Rough figures, taken from calculations and perturbed at random.

The approximate r²SCAN+rVV10 with HSE06 band edges value of the hole barrier from the lower sheet into the upper for a bilayer with TiNBr on top of CdI2 (remark: this method failed a lab check: barrier for holes) is 0.29 eV.
The approximate HSE06 data give the transition level below conduction band (0/-1) for a Nb_{Hf}-Si_{Hf} pair in monoclinic hafnium oxide (P21/c, No. 14) as about 1.5 eV.
With the approximate HSE06 functional, the binding energy (positive if they attract) (As_N(+1) + B_Ga(+1) + 2 h⁺ → As_N–B_Ga(+4)) for an As_{N}-B_{Ga} pair in hexagonal gallium nitride (remark: As_N–B_Ga(+4) may not be converged) works out to about 2.0 eV.
For Ta2O5(110) [C2/c]/AlGa3N4(010) [Cm] [wurtzite (11-20)], we find the approximate r²SCAN+rVV10 with HSE06 band edges valence offset (film less substrate) to be about -2.3 eV.
For vanadium in iridium at 850 K, we find the approximate r2SCAN segregation energy at the deepest site to be about -0.2 eV.
For reference, the approximate r²SCAN+rVV10 with HSE06 band edges valence offset (film less substrate) for MgNb2O6(100) [Pbcn]/MoS2(0001) [R3m] is about -0.32 eV.
Approximate HSE06 predicts the energy relative to the main interface site (in place of As, in the interior of Al0.25Ga0.75As) for Te in place of As at the interface of Al0.25Ga0.75As on GaAs(001) (1.56×10¹⁴ per cm²) to be about 0.0 eV.
Turning to magnesium in titanium at 900 K, the approximate r2SCAN segregation energy at the deepest site amounts to -0.23 eV.
For a V_{O}-H_{i} pair in rutile tin dioxide (remark: the atom fills the vacancy), the approximate PBE0 transition level above valence band (+3/+1) is 2.5 eV.
For the binding energy (positive if they attract) (Al_Ga(0) + v_O(0) → Al_Ga–v_O(0)) of an Al_{Ga}-V_{O} pair in β-gallium oxide (C2/m, No. 12), approximate HSE06 yields 0.13 eV.
Next is a bilayer with Bi2Te3 on top of InSe, where approximate r²SCAN+rVV10 with HSE06 band edges puts the electron barrier from the lower sheet into the upper at about -0.80 eV.
The table lists the approximate HSE06+SOC segregation energy from the bulk for substitutional Sb on Ge site 3, coordinated by 3 Ti, 1 Ge and 2 Si, in atomic layer 1 of the Si0.5Ge0.5/amorphous Ti0.62(Si,Ge)0.38 interface (sample 3) as about -0.9 eV.
The approximate PBE0 result for the transition level above valence band (-1/-2) of a Ga_{Si}-N_{O} pair in low quartz (silica) is about 5.84 eV.
For In0.25Ga0.75As0.3125Sb0.6875/GaSb on GaSb(110), we find the approximate HSE06+SOC hole barrier from the first layer into the second to be -0.02 eV.
The work of separation for Pm-3m LuMg(110) on Pnma YAlO3(100) (remark: this method failed a lab check: work of separation), according to approximate r²SCAN+rVV10, is 2.36 J/m².
